Values estimated by a neural network for materials that may not exist

| formula | symmetry | case | theory | remark | result |
|---|---|---|---|---|---|
| Sc4CON2 | I4/mmm | (101) surface | ML-r²SCAN | - | vacuum work function 2.97 eV |
| (C,Y)Ox-inserted amorphous SiO2/HfO2 (inserted cations: 75% C, 25% Y) | - | - | ML-r²SCAN | a learned potential made the glass; this method failed a lab check; the HfO2 is largely crystalline | ΔVth -0.505 V |